Machine-learning estimates, not calculations

crystal, space group, system, theory, result
β-Ga2O3, -, Ba_Ga–V_Ga complex in charge state -4, estimated HSE06, energy barrier for diffusion (excluding formation) 2.43 eV
Al2O3, R-3c, "interstitial Co diffusion, corundum, charge 0", ML-predicted r2SCAN, activation energy for migration 1.75 eV
zinc-blende InP, -, one Ca atom in place of a host In atom as a nearest neighbour of one Ga atom in place of a host In atom, surrogate HSE06, binding energy (positive if they attract) (Fermi level at the valence band's top) 0.03 eV
wurtzite GaN, -, Ge_Ga-Y_Ga complex, ML-HSE06, energy released by the reaction Ge_Ga(+1) + Y_Ga(0) → Ge_Ga–Y_Ga(+1) 0.06 eV